Predictions of a model fitted to DFT for real and hypothetical materials (not calculations)

At the ML-r2SCAN level, V<sub>5</sub>TaO<sub>3</sub>(310) surface [C2/m] shows an E<sub>vac</sub> − E<sub>F</sub> of 3.79 eV.

According to ML-r2SCAN, GaSr<sub>3</sub>Ge<sub>3</sub>(40-1) surface [C2/m] has an E<sub>vac</sub> − E<sub>F</sub> of 2.71 eV.

At the ML-r2SCAN level, the (001) surface of LiCu2P2 [I4/mmm] shows an E<sub>vac</sub> − E<sub>F</sub> of 3.78 eV.

At the ML-r²SCAN+rVV10 level, Sn<sub>2</sub>MgAgTe<sub>4</sub>(10-1) surface [P2/m] shows an E<sub>vac</sub> − E<sub>F</sub> of 4.73 eV.